These calculated values have been blurred a little, so none is exact

compound, space group, system, method, remark, result
GaN, P63mc, "interstitial Zr diffusion, wurtzite, charge +2", approximate r2SCAN, -, migration barrier (within the (0 0 1) plane) 1.82 eV
fcc Ni, -, Mn_Ni–V_Ni complex, approximate r2SCAN, -, energy barrier for diffusion (excluding formation) (in all three dimensions) 1.27 eV
bixbyite Y2O3, -, Na in interstitial configuration in the +1 charge state, approximate HSE06, -, rate-limiting migration barrier (in all three dimensions) 1.26 eV
AlAs, F-43m, "vanadium migration by the interstitial mechanism, zinc-blende, charge +2, unpaired electrons: 3", approximate r2SCAN meta-GGA, -, migration barrier (in all three dimensions) 1.63 eV
BeO, -, "vacancy-assisted N on O sites (with V_O) in charge state +1, wurtzite", approximate r2SCAN, -, migration barrier (within the (0 0 1) plane) 3.16 eV
Si3N4, -, "B_i^+1, β-phase", approximate r2SCAN, -, migration enthalpy (along [0 0 1]) 0.69 eV
LiTaO3, -, "C on the O site paired with a O vacancy carrying total charge 0, rhombohedral", approximate r2SCAN, "The lowest form's or the saddle's largest moves, in the smaller cell and then in HSE06, add up to over 0.8 Å, so HSE06's value is less sure", activation energy for migration (within the (0 0 1) plane) 1.73 eV
InP, F-43m, "interstitial Ge atom, q = +2, zinc-blende", approximate HSE06, -, migration barrier (in all three dimensions) 1.25 eV
TiO2, I41/amd, "+6 state of interstitially diffusing W, anatase", approximate HSE06, "In r2SCAN a form with the displaced host atom further from the guest, or the host further rearranged, lies up to 0.5 eV below the lowest compact form", rate-limiting migration barrier (in all three dimensions) 2.68 eV
β-Ga2O3, -, 0 state of S_O–V_O pair, approximate r2SCAN, -, hopping barrier for long-range diffusion (along [0 1 0]) 3.85 eV
zinc-blende BAs, -, Sn on interstitial sites carrying total charge +2, approximate r2SCAN, "r2SCAN's barrier changed by +1.13 eV from the smaller supercell to the larger, so it may not be converged in the cell's size; In r2SCAN the search met a form with two or more host atoms on other elements' sites, 2.9 eV under the path's top", migration enthalpy (in all three dimensions) 3.44 eV
wurtzite AlN, -, vacancy-assisted Mg on Al sites (with V_Al) with charge -4, approximate r2SCAN, "The guest and the vacancy have formal charges of one sign, so they may repel, and be kept together only by the definition", migration barrier (within the (0 0 1) plane) 2.37 eV